| formula | symmetry | method | result |
|---|---|---|---|
| BiCr2La4O2Se2Sn | P-42m | ML-r²SCAN+rVV10 | σ_abs/V for a small spherical nanoparticle in water at λ = 700–1350 nm 6.5 μm²/μm³ |
| SSb2Se2 | R3m | ML-r²SCAN+rVV10 | second-order elastic constant C44 17 GPa |